Estimates, from a fitted model

entry: HRuTa | ML-estimated atomic volume | 10.95 Å³